A fitted model's guesses for real and hypothetical materials (not first-principles results):

At the ML-r²SCAN level, BiRhO3 in R3c shows a second-order elastic constant C<sub>12</sub> of 133 GPa.